compound	method	remark	E_c − E_F at the interface [eV]
ML HfSe2 in contact with TaC(100)	ML-r2SCAN+rVV10 with HSE06 band edges	this method failed a lab check	0.19
ML PdS2 in contact with VSe2	ML-r2SCAN+rVV10 with HSE06 band edges	this method failed a lab check	1.17
ML h-BN in contact with Ga(010)	ML-r2SCAN+rVV10 with HSE06 band edges	this method failed a lab check	3.26
ML ZrSe3 in contact with Re(0001)	ML-r2SCAN+rVV10 with HSE06 band edges	this method failed a lab check	0.15
ML ZrS2 in contact with Ni(111)	ML-r2SCAN+rVV10 with HSE06 band edges	this method failed a lab check	0.47
ML MoSi2N4 in contact with Al(111)	ML-r2SCAN+rVV10 with HSE06 band edges	this method failed a lab check	0.24
ML MoSSe (S side down) in contact with Al(100)	ML-r2SCAN+rVV10 with HSE06 band edges	this method failed a lab check	0.39
ML h-BN in contact with Mg(10-10)	ML-r2SCAN+rVV10 with HSE06 band edges	this method failed a lab check	2.19
ML α-In2Se3 (octahedral In down) in contact with Ag(110)	ML-r2SCAN+rVV10 with HSE06 band edges	this method failed a lab check	-0.57
ML h-BN in contact with Fe(110)	ML-r2SCAN+rVV10 with HSE06 band edges	this method failed a lab check	2.20
ML ZrNCl in contact with Ag(100)	ML-r2SCAN+rVV10 with HSE06 band edges	this method failed a lab check	0.11
ML antimonene in contact with Re(0001)	ML-r2SCAN+rVV10 with HSE06 band edges	this method failed a lab check	0.76
monolayer PdSe2 on Ga(010)	ML-r2SCAN+rVV10 with HSE06 band edges	this method failed a lab check	0.93
ML HfS2 in contact with Mg(0001)	ML-r2SCAN+rVV10 with HSE06 band edges	this method failed a lab check	0.26
monolayer Bi2Se3 on Td-MoTe2	ML-r2SCAN+rVV10 with HSE06 band edges	this method failed a lab check	-0.47
ML GaS in contact with ZrTe2	ML-r2SCAN+rVV10 with HSE06 band edges	this method failed a lab check	1.41
monolayer arsenene on Zn(10-10)	ML-r2SCAN+rVV10 with HSE06 band edges	this method failed a lab check	0.74
ML PtS2 in contact with Ta(110)	ML-r2SCAN+rVV10 with HSE06 band edges	this method failed a lab check	1.95
ML BiOBr in contact with AuIn2(111)	ML-r2SCAN+rVV10 with HSE06 band edges	this method failed a lab check	-0.41
monolayer SnS2 on Cd(10-10)	ML-r2SCAN+rVV10 with HSE06 band edges	this method failed a lab check	0.14
monolayer WSi2N4 on Nb2CS2	ML-r2SCAN+rVV10 with HSE06 band edges	this method failed a lab check	2.37
ML BiOI in contact with VN(100)	ML-r2SCAN+rVV10 with HSE06 band edges	this method failed a lab check	-0.51
monolayer GaTe on Hf(10-10)	ML-r2SCAN+rVV10 with HSE06 band edges	this method failed a lab check	1.20
ML MoSSe (S side down) in contact with Rh(100)	ML-r2SCAN+rVV10 with HSE06 band edges	this method failed a lab check	0.75